Machine-learning estimates for possibly hypothetical materials.

ML-r²SCAN run on NNd3SeTe2 (Pnma, #62) finished: formation enthalpy = -1.89 eV per atom
ML-GGA-PBEsol run on AsCa4Ni8P2Si9 (Cmc21, #36) finished: resistivity ρ at 300 K = 27.5 μΩ·cm
ML-r2SCAN with HSE06's shift run on a-Si0.89B0.11O1.18N0.51 (remark: a learned potential made the glass; this method failed a lab check) finished: estimated optical gap E_opt from Tauc extrapolation = 5.46 eV
ML-r²SCAN run on Co4Fe2GaIn3IrLa9 (P4/mmm, #123) finished: modulus of elasticity in shear = 25.0 GPa